Estimated by a model fitted to DFT

Calculations on the (V_Zn + W_Zn) complex in cubic ZnS with surrogate HSE06 yield a binding energy (positive if they attract) (W_Zn(0) + v_Zn(-2) → W_Zn–v_Zn(-2)) of 0.23 eV.
Calculations on Sc on Al's site next to interstitial Cr in wurtzite AlN in P63mc with ML-HSE06 yield a binding energy (positive if they attract) (Sc_Al(0) + Cr_i(0) → Sc_Al–Cr_i(0)) of 0.58 eV.
With ML-estimated HSE06, we obtain for the (Re_Al + C_O) complex in θ-Al2O3 a binding energy (positive if they attract) (C_O(-1) + Re_Al(0) → C_O–Re_Al(-1)) of 1.61 eV.
Calculations on the (Ni_i + Be_Si) complex in sinoite (Si2N2O) with ML-predicted HSE06 yield a binding energy (positive if they attract) (Be_Si(-1) + Ni_i(+1) → Be_Si–Ni_i(0)) of 2.49 eV.